Machine-learning estimates, not calculations

Compound; Space group; System; Theory; Remark; Result
beta-Ga2O3; C2/m; nearest-neighbor pair of a Li_i interstitial and a chromium atom at an interstitial site; ML-predicted HSE06; shallow levels aren't counted; location of ε(+3/+2) above the valence band edge 2.45 eV
monoclinic ZrO2; -; Mn in place of one Zr atom paired with a Fe interstitial; ML-predicted HSE06; shallow levels aren't counted; +2/+1 charge-state transition energy above the VBM 1.57 eV
3C-SiC; F-43m; B_C-F_i pair; surrogate HSE06; -; binding energy in the neutral charge state 2.89 eV
wurtzite AlN; -; extra, interstitial nickel atom beside the aluminum vacancy; estimated HSE06; shallow levels aren't counted; transition level above valence band (+2/+1) 0.5 eV
bixbyite In2O3; -; P_O-Sb_In complex; estimated HSE06; -; binding energy of the complex formed via P_O(-1) + Sb_In(+2) → P_O–Sb_In(+1) 1.35 eV
quartz (SiO2); P3221; Fe_Si substitution next to a Ga atom occupying a Si site; estimated HSE06; shallow levels aren't counted; transition level above valence band (0/-1) 2.08 eV
BN; F-43m; complex of Ge at a B site and an extra, interstitial Co atom; ML-HSE06; -; binding energy (attraction positive) for Ge_B(+1) + Co_i(+1) → Ge_B–Co_i(+2) -0.87 eV
zinc-blende CdTe; -; C_Cd-Mn_i complex; ML-HSE06; -; binding energy (Fermi level at the valence band's top) -0.58 eV
polar orthorhombic HfO2; -; nearest-neighbor pair of a Sr atom occupying a Hf site and B at a Hf site; ML-estimated HSE06; -; binding energy (positive if they attract) (Fermi level at mid-gap) 0.55 eV
rock-salt MgO; -; magnesium vacancy neighboring an interstitial vanadium atom; ML-predicted hybrid DFT (HSE06); shallow levels aren't counted; (+/0) CTL above the VBM 3.38 eV
Cu2O; Pn-3m; single As atom replacing O in the first coordination shell of a single Sb atom replacing Cu; ML-HSE06; -; binding energy in the neutral charge state 1.6 eV
alpha-quartz GeO2; P3121; Be_Ge-S_O pair; surrogate HSE06; -; binding energy (attraction positive) for Be_Ge(-1) + S_O(0) → Be_Ge–S_O(-1) 1.78 eV